ML estimates for materials that may not exist

According to ML-HSE06+D3, NaAlBi4O8 [Amm2] has an estimated band gap of 2.82 eV.
At the ML-r2SCAN+rVV10 level, Pd(001) on ZnF2(110) (rutile structure) (remark: this method failed a lab check) shows a work of separation of 0.78 J/m².
At the ML-DD-RSH-CAM level, a substitutional Sc impurity at the In site in monoclinic Al7InN8 [Cm, #8] (remark: further charges may be stable) shows a transition level above valence band (0/-1) of 5.17 eV.
At the ML-r2SCAN level, orthorhombic RhRu3Hf4 [Pmmm, #47] shows a shear modulus of 88 GPa.
At the ML-r2SCAN level, Ru and Rh on each other's sites in RhRu [Pm-3m] (charge: 0) shows an energy to exchange two nearby atoms of 0.17 eV.
According to ML-r2SCAN, monoclinic Hf6AlN3 [P21/m, #11] has a shear modulus of 92 GPa.
At the ML-r2SCAN with hybrid band edges level, the interface between a-Hf0.8Al0.2O1.9 and monolayer MoS2 (remark: a learned potential made the glass; this method failed a lab check) shows an electron barrier of 2.36 eV.
According to ML-r2SCAN, trigonal W3O [P-3m1, #164] has a formation energy of -0.48 eV/atom.
According to ML-r2SCAN, monoclinic W2NaK3O8 [C2/c, #15] (remark: without LO-TO splitting) has a highest zone-center phonon of 951 cm-1.
According to ML-r2SCAN+rVV10, A-type Nd2O3(0001)/orthorhombic SrCO3(100) (remark: this method failed a lab check) has a work of separation of 1.02 J/m².
According to ML-r2SCAN, a (001) slab of triclinic CaAs8 [P-1, #2] has a surface energy of 0.40 J/m2.
According to ML-r2SCAN, orthorhombic Pt3Ca2Ge5 [Ibam, #72] has a shear modulus of 34.3 GPa.
According to ML-r2SCAN, Ga2B [P-3m1] has a formation energy of 0.21 eV/atom.
According to ML-RPBE, a (10-10) slab of hexagonal Ir6YSi4 [P-6m2, #187] has an adsorption energy of H by RPBE of -0.78 eV.
At the ML-r2SCAN level, tetragonal InZrMg2 [P4/mmm, #123] shows a bulk modulus of 71 GPa.
At the ML model of the study of adsorption in HSE06+D4 (starting from r2SCAN's structures) level, a (10-11) slab of hexagonal SnAuAg [P-62m, #189] shows an adsorption energy of N by HSE06+D4 of 1.77 eV.